Ho2PdIn3 in P4/mmm by ML-DFT (r2SCAN) → density of states at the Fermi level 0.45 per eV per atom
Cu2MnP3S8 in R-3m by ML-DFT (r2SCAN) → density of states at the Fermi level 0.27 per eV per atom
CaSc3Co8P8 in P4/mmm by ML-DFT (r2SCAN) → density of states at the Fermi level 0.37 per eV per atom
CeNiAl in P4mm by ML-DFT (r2SCAN) → density of states at the Fermi level 1.0 per eV per atom
CaY7Zn8Ga8 in P2 by ML-DFT (r2SCAN) → density of states at the Fermi level 0.35 per eV per atom
YSe in Fm-3m by ML-r2SCAN+rVV10 → density of states at the Fermi level 0.49 per eV per atom
CaNi4P3 in Pnma by ML-DFT (r2SCAN) → density of states at the Fermi level 0.51 per eV per atom
ScInZn3 in P-1 by ML-DFT (r2SCAN) → density of states at the Fermi level 0.37 per eV per atom
Ag3Mo2Rh in P4/mmm by ML-DFT (r2SCAN) → density of states at the Fermi level 0.53 per eV per atom
WInPt6 in P4/mmm by ML-DFT (r2SCAN) → density of states at the Fermi level 0.56 per eV per atom
CaAg4H in F-43m by ML-DFT (r2SCAN) → density of states at the Fermi level 0.29 per eV per atom
Hf2N in I4_1/amd by ML-DFT (r2SCAN) → density of states at the Fermi level 0.39 per eV per atom
Ni2Ru5Ir2 in P-1 by ML-DFT (r2SCAN) → density of states at the Fermi level 1.0 per eV per atom
YCoIrB2 in I-4m2 by ML-DFT (r2SCAN) → density of states at the Fermi level 0.31 per eV per atom
Cu4Fe3Ir in Pmmm by ML-DFT (r2SCAN) → density of states at the Fermi level 0.54 per eV per atom
Bi4BTeS2 in I-4m2 by ML-DFT (r2SCAN) → density of states at the Fermi level 0.30 per eV per atom
Ca3Rh3Al in C2/m by ML-DFT (r2SCAN) → density of states at the Fermi level 0.43 per eV per atom
Ta3VB8 in P6/mmm by ML-DFT (r2SCAN) → density of states at the Fermi level 0.32 per eV per atom
In5Zn2O2 in Cmcm by ML-r2SCAN+rVV10 → density of states at the Fermi level 0.21 per eV per atom
SbRh2 in C2/m by ML-r2SCAN+rVV10 → density of states at the Fermi level 0.53 per eV per atom
CaCu7O12 in Im-3 by ML-r2SCAN+U → density of states at the Fermi level 0.34 per eV per atom
Sn4Si5Zn in P4/mmm by ML-DFT (r2SCAN) → density of states at the Fermi level 0.27 per eV per atom
V4SnC2S in P-6m2 by ML-DFT (r2SCAN) → density of states at the Fermi level 0.63 per eV per atom
Sr2NiPtZn in Imm2 by ML-DFT (r2SCAN) → density of states at the Fermi level 0.50 per eV per atom